Machine-learning estimates, not calculations

## P63/mmc Re(0001) on Fd-3m YNi2(100)
ML-r2SCAN+rVV10 results
work of interfacial separation: 3.9 J/m2

## Co<sub>2</sub>Si(001) [Pnma]/MgI<sub>2</sub>(0001) [P-3m1]
ML-r2SCAN+rVV10 results
remark: this method failed a lab check: work of separation
work of interfacial separation: 0.4 J/m2

## Cmcm CaTi2O4(001) on Fm-3m TaC(100)
ML-r2SCAN+rVV10 results
work of interfacial separation: 1.6 J/m2

## Sb<sub>2</sub>Te(0001) [P-3m1]/Ni<sub>3</sub>P(110) [I-4]
ML-r2SCAN+rVV10 results
work of interfacial separation: 1.2 J/m2

## Sm(0001) [P6<sub>3</sub>/mmc]/PdSi(101) [Pnma]
ML-r2SCAN+rVV10 results
work of interfacial separation: 3.1 J/m2

## Pd<sub>2</sub>Si(10-10) [P-62m]/TbVO<sub>4</sub>(110) [I4<sub>1</sub>/amd]
ML-r2SCAN+rVV10 results
remark: this method failed a lab check: work of separation
work of interfacial separation: 1.1 J/m2

## W<sub>5</sub>Si<sub>3</sub>(100) [I4/mcm]/RuGe(100) [P2<sub>1</sub>3]
ML-r2SCAN+rVV10 results
remark: this method failed a lab check: work of separation
work of interfacial separation: 3.4 J/m2

## Ru(0001) [P6<sub>3</sub>/mmc]/BaS<sub>3</sub>(100) [P-42<sub>1</sub>m]
ML-r2SCAN+rVV10 results
remark: this method failed a lab check: work of separation
work of interfacial separation: 2.9 J/m2